Crystal; Space group; Functional; Predicted bandgap [eV]
CaLaRu2Sn2; P4mm, no. 99; ML-r²SCAN; 0.00
Ba3PdAs3; C2/m; ML-r²SCAN; 0.00
Ca3CeRu2F18; Cmm2, no. 35; ML-r²SCAN; 0.64
CoNiGa2; I4/mmm; ML-r2SCAN+rVV10; 0.00
Y6TiAgSe7; Pm; ML-r²SCAN; 0.00
SrCaLa4Ni2; R3m, no. 160; ML-r²SCAN; 0.00
KCuPaTe3; Cmcm, no. 63; ML-r2SCAN+rVV10; 0.71
BaLaYMgCu2Te6; P1, no. 1; ML-r2SCAN+rVV10; 0.98
ZrCo3Al2; P4/mmm; ML-r²SCAN; 0.00
Sr2ScO4; I4/mmm, no. 139; ML-r²SCAN; 0.00
Cu3Ir10S13O4; P63/mmc, no. 194; ML-GGA-PBEsol; 0.00
CsAgBe2I4Br2; P1, no. 1; ML-r2SCAN+rVV10; 3.99